# Machine-learning estimates (not simulated directly)

crystal; symmetry; system; method; E_form [eV]
Ag2HgSnTeSe3; Cm, no. 8; neutral vacant Ag site, Ag-rich; ML-r²SCAN+rVV10; 0.35
BaMo2O6; C2/m, no. 12; neutral vacant O site, O-rich; ML-r2SCAN; 4.36
HfGeTe6; C2/m, no. 12; neutral vacant Te site, Te-rich; ML-r²SCAN+rVV10; 0.85
La3ZnN; Pnma; neutral N vacancy, N-rich; ML-r2SCAN; 3.76
BaCuF4; Cmc21; neutral Cu vacancy, Cu-rich; ML-r2SCAN; 2.86
Ga2Zr3N6; C2/m; neutral N vacancy, N-rich; ML-r2SCAN; 2.12
CoW7N8; P4/mmm, no. 123; neutral vacant N site, N-rich; ML-r2SCAN; 1.04
Er2Sn2O7 pyrochlore; -; neutral vacant O site, O-rich; ML-r²SCANh; 4.56
Cs3NdSb2O6; C2/c, no. 15; neutral vacant O site, O-rich; ML-r2SCAN; 3.95
Cu2PtO4; Fd-3m; neutral O vacancy, O-rich; ML-r2SCAN; 2.01
CuNi5S8; F-43m, no. 216; neutral vacant S site, S-rich; ML-r2SCAN; 1.55
Ba3Sb2Cu2As4; C2/m; neutral Ba vacancy, Ba-rich; ML-r2SCAN; 3.99